{"formula": "P63/mmc LiNbO2(0001) on P4/nmm LaOBr(001)", "xc": "ML-r2SCAN+rVV10 with HSE06 band edges", "valence offset (film less substrate) [eV]": 4.72}
{"formula": "Y6Co2Cu", "sg": "Immm", "case": "(011) surface", "xc": "ML-r2SCAN", "surface energy [J/m²]": 1.13}
{"formula": "Sn₂Te₂S₆(011) surface", "sg": "P2₁/c, #14", "xc": "ML-r2SCAN+rVV10", "ionization potential [eV]": 5.39}
{"formula": "Al₀.₁₂₅Ga₀.₈₇₅As₀.₂₅P₀.₇₅/GaP interface, (110) orientation, at the in-plane lattice constant of InP", "xc": "ML-HSE06 + SOC", "remark": "this method failed a lab check", "hole barrier from the first layer into the second [eV]": 0.02}